Neural-network predictions for real and hypothetical materials:

With ML-DFT (r2SCAN), we obtain for a neutral O vacancy in Ba2NdSbO6 (P21/c) (remark: 4f moments left out) a change of the net moment by a vacancy of 0.00 μB.
Calculations on a neutral B-site vacancy in Ti₂BN (P6₃/mmc) with ML-DFT (r2SCAN) yield a change of the net moment by a vacancy of 0.00 μB.
With ML-DFT (r2SCAN), we obtain for a neutral O vacancy in Sr4Ir2O9 (P321) a change of the net moment by a vacancy of 0.01 μB.
Calculations on a neutral S-site vacancy in CsAg₂PS₄ (P3₂21) with ML-DFT (r2SCAN) yield a change of the net moment by a vacancy of 0.00 μB.
Calculations on a neutral S-site vacancy in In₅As₃S₃ (P31m) with ML-DFT (r2SCAN) yield a change of the net moment by a vacancy of 0.00 μB.
With ML-DFT (r2SCAN), we obtain for a neutral Zn-site vacancy in ZnIn₃P₂Bi₂ (Cmm2) a change of the net moment by a vacancy of 0.00 μB.
Calculations on a neutral O-site vacancy in CaZn₃CdP₄O₁₆ (P2₁) with ML-DFT (r2SCAN) yield a change of the net moment by a vacancy of -0.01 μB.
With ML-DFT (r2SCAN), we obtain for a neutral O-site vacancy in GdSi₂SeClO₇ (Pnma) a change of the net moment by a vacancy of 0.00 μB.
Calculations on a neutral O vacancy in Ca2GeO4 (I4/mmm) with ML-DFT (r2SCAN) yield a change of the net moment by a vacancy of 0.00 μB.
With ML-r2SCAN+rVV10, we obtain for a neutral Ca-site vacancy in ordered CaTe₀.₄Se₀.₂S₀.₄ (I4̄m2) a change of the net moment by a vacancy of 0.01 μB.
With ML-DFT (r2SCAN), we obtain for a neutral Cu vacancy in LaCu4SiGe3Pt6 (P213) a change of the net moment by a vacancy of 0.00 μB.
With ML-r2SCAN+U, we obtain for a neutral O-site vacancy in Co₃Fe₄(SbO₄)₆ (P1̄) a change of the net moment by a vacancy of 0.00 μB.
With ML-DFT (r2SCAN), we obtain for a neutral S-site vacancy in SnLuLiS₃ (Cmcm) a change of the net moment by a vacancy of 0.00 μB.
With ML-DFT (r2SCAN), we obtain for a neutral Tb-site vacancy in TbPt₂As₂ (P4/nmm) (remark: 4f moments left out) a change of the net moment by a vacancy of 0.00 μB.
With ML-r2SCAN+rVV10, we obtain for a neutral Na-site vacancy in NaLu₃Te₅ (P1) a change of the net moment by a vacancy of 0.01 μB.
With ML-r2SCAN+rVV10, we obtain for a neutral O vacancy in Ba6AgO7 (R-3) a change of the net moment by a vacancy of -0.02 μB.